Values estimated by a neural network for real and hypothetical materials:

Crystal  Functional  Remark  Work of separation [J/m²]
Ag (100)/InSb (100) interface  ML-r²SCAN+rVV10  this method failed a lab check  1.4
FeCo (110)/Ti$_2$AlN (0001) interface  ML-r²SCAN+rVV10  this method failed a lab check  5.2
InGaP$_2$ (001) [zincblende (100)]/MoGe$_2$ (100) interface  ML-r²SCAN+rVV10  this method failed a lab check  1.9
Tm (10$\bar{1}$0)/tetragonal BaTiO$_3$ (100) interface  ML-r²SCAN+rVV10  this method failed a lab check  3.1
Pd$_3$Sn (100)/SnF$_4$ (001) interface  ML-r²SCAN+rVV10  this method failed a lab check  0.5
RbSmSe$_2$ (10$\bar{1}$4)/rhombohedral Al$_2$O$_3$ (11$\bar{2}$3) interface  ML-r²SCAN+rVV10  this method failed a lab check  1.2
PdTe (10$\bar{1}$0)/BaSnO$_3$ (100) interface, lattice match 3  ML-r²SCAN+rVV10  this method failed a lab check  0.6
Sc$_3$InN (110)/Au (100) interface, lattice match 2  ML-r²SCAN+rVV10  this method failed a lab check  3.2
P63/m Nb3Te4(10-10) on P-1 Nb2Se9(010)  ML-r²SCAN+rVV10  this method failed a lab check  1.2
TaRu (101)/Dy$_2$O$_3$ (110) interface  ML-r²SCAN+rVV10  this method failed a lab check  2.0
Cs$_2$O (0001)/Sb$_2$Te$_3$ (0001) interface  ML-r²SCAN+rVV10  this method failed a lab check  0.4
AgCu$_2$PS$_4$ (110)/ZnGa$_2$O$_4$ (111) interface, lattice match 2  ML-r²SCAN+rVV10  this method failed a lab check  1.3
ZrGe$_2$ (021)/TiO$_2$ (112) [I4$_1$/amd] interface  ML-r²SCAN+rVV10  this method failed a lab check  0.8
CoSi (111)/Pd$_5$B$_2$ (201) interface  ML-r²SCAN+rVV10  this method failed a lab check  3.7
Fd-3m PrMg2(110) on Pm-3m BaSnO3(110)  ML-r²SCAN+rVV10  this method failed a lab check  3.3
DyH$_2$ (111)/Ga$_2$AsP (100) [zincblende (110)] interface, lattice match 3  ML-r²SCAN+rVV10  this method failed a lab check  1.5
R-3m Pt3Te4(0001) on I4/mmm NbGa3(101)  ML-r²SCAN+rVV10  this method failed a lab check  1.4
cubic ZnS (110)/tetragonal SiS$_2$ (110) interface  ML-r²SCAN+rVV10  this method failed a lab check  0.5
Bi$_2$OS$_2$ (001)/InGaAs$_2$ (100) [zincblende (110)] interface  ML-r²SCAN+rVV10  this method failed a lab check  0.4
IrSi (101)/NaBr (100) interface  ML-r²SCAN+rVV10  this method failed a lab check  0.4
ScPt (110)/MgBr$_2$ (0001) interface, lattice match 2  ML-r²SCAN+rVV10  this method failed a lab check  0.3
Li (100)/TiCoSb (110) interface  ML-r²SCAN+rVV10  this method failed a lab check  1.7
Im-3m Mo(100) on F-43m ErNiSb(110)  ML-r²SCAN+rVV10  this method failed a lab check  3.1
YPd$_3$ (110)/hexagonal MoTe$_2$ (0001) interface  ML-r²SCAN+rVV10  this method failed a lab check  1.3
Al$_4$C$_3$ (0001)/hexagonal GaN (11$\bar{2}$0) interface  ML-r²SCAN+rVV10  this method failed a lab check  1.7
La$_4$O$_4$Se$_3$ (110)/CaMg$_2$N$_2$ (0001) interface  ML-r²SCAN+rVV10  this method failed a lab check  0.9
Imm2 Cu2SnTe3(010) on P-4m2 Ga2AsP(100) [zincblende (110)]  ML-r²SCAN+rVV10  this method failed a lab check  0.8
NaMgF$_3$ (010)/TiO$_2$ (110) [P4$_2$/mnm] interface  ML-r²SCAN+rVV10  this method failed a lab check  0.9
Hg$_3$S$_2$Cl$_2$ (100)/TiPtGe (100) interface  ML-r²SCAN+rVV10  this method failed a lab check  2.1
Ba$_2$ZnAs$_2$ (010)/Nb$_4$AlC$_3$ (0001) interface  ML-r²SCAN+rVV10  this method failed a lab check  1.6
Fm-3m CaF2(111) on Fd-3m Ge(110), fit 2  ML-r²SCAN+rVV10  this method failed a lab check  0.3
CuAu (001)/β-W (100) interface  ML-r²SCAN+rVV10  this method failed a lab check  4.7